Estimates for ideal, clean interfaces

{"formula": "rhombohedral Ni3S2(10-11) grown on cubic BN(100)", "xc": "ML-predicted r2SCAN+rVV10", "remark": "this method failed a lab check: work of separation", "work of separation per unit area [J m-2]": 1.3}
{"formula": "rhombohedral RbSmO2(10-14) grown on orthorhombic HfGeTe4(010)", "xc": "ML-predicted r2SCAN+rVV10", "work of separation per unit area [J m-2]": 0.45}
{"formula": "cubic Ca(100) grown on trigonal Mg3Sb2(0001)", "xc": "ML-predicted r2SCAN+rVV10", "remark": "this method failed a lab check: work of separation", "work of separation per unit area [J m-2]": 1.45}
{"formula": "rhombohedral Sr2NBr(0001) grown on monoclinic In6S7(101)", "xc": "ML-predicted r2SCAN+rVV10", "work of separation per unit area [J m-2]": 0.54}
{"formula": "anti-rutile-type Ti2N(101)–La(001) interface", "xc": "ML-predicted r2SCAN+rVV10", "remark": "this method has passed no lab check, and failed one on pairs that react", "interface separation energy [J m-2]": 2.45}
{"formula": "layered LiNbO2(0001) grown on hexagonal K3Sb(0001)", "xc": "ML-predicted r2SCAN+rVV10", "work of separation per unit area [J m-2]": 0.98}
{"formula": "FeB-type ZrGe(110) grown on monoclinic LaTaO4(100)", "xc": "ML-predicted r2SCAN+rVV10", "remark": "this method failed a lab check: work of separation", "work of separation per unit area [J m-2]": 1.48}
{"formula": "Fm-3m BaS(100) on I-42d CuPN2(101)", "xc": "ML-predicted r2SCAN+rVV10", "work of separation per unit area [J m-2]": 1.78}
{"formula": "orthorhombic Hf3AlN(001) grown on rhombohedral Ni3S2(10-11)", "xc": "ML-predicted r2SCAN+rVV10", "work of separation per unit area [J m-2]": 2.85}
{"formula": "tetragonal Y2BiO2(101) grown on orthorhombic Pd3S(001)", "xc": "ML-predicted r2SCAN+rVV10", "work of separation per unit area [J m-2]": 1.85}
{"formula": "hexagonal YSF(0001) grown on hexagonal CdS(10-10)", "xc": "ML-predicted r2SCAN+rVV10", "work of separation per unit area [J m-2]": 0.92}
{"formula": "α-W(110) grown on orthorhombic ZnSiN2(010)", "xc": "ML-predicted r2SCAN+rVV10", "remark": "this method failed a lab check: work of separation", "work of separation per unit area [J m-2]": 2.95}
{"formula": "P-6m2 ZrTe(11-20) on Fm-3m Au(111)", "xc": "ML-predicted r2SCAN+rVV10", "work of separation per unit area [J m-2]": 1.83}
{"formula": "orthorhombic Pt2Ge3(100) grown on tetragonal Sm2O2Te(101)", "xc": "ML-predicted r2SCAN+rVV10", "remark": "this method failed a lab check: work of separation", "work of separation per unit area [J m-2]": 1.33}
{"formula": "Pm-3m SmRh(110) on I41md NbAs(101)", "xc": "ML-predicted r2SCAN+rVV10", "work of separation per unit area [J m-2]": 2.84}
{"formula": "scheelite-type BaWO4(101)–La(001) interface", "xc": "ML-predicted r2SCAN+rVV10", "remark": "this method failed a lab check: a work of adhesion's change between two substrates", "interface separation energy [J m-2]": 0.8}